Surrogate-model predictions

Compound, Method, Remark, Work of separation (WoS) [J m⁻²]
iridium oxide (101) (P42/mnm) deposited on Mg2PN3(100) (Cmc21), ML-predicted r²SCAN+rVV10, this method failed a lab check: work of separation, 3
Li2CeP2(0001) (P-3m1) deposited on GST(0001) (P-3m1), ML-predicted r²SCAN+rVV10, -, 0.4